Properties predicted by machine learning (not first-principles results)

Calculations on HgCr2Te2 in P-4m2 with ML-r2SCAN yield a Young's modulus of 29 GPa.